| Compound | Symmetry | Case | Theory | VBM depth below vacuum [eV] |
|---|---|---|---|---|
| CaHgCd2Se4(001) surface | I-42m | from the bulk band edges | ML-HSE06 | 6.34 |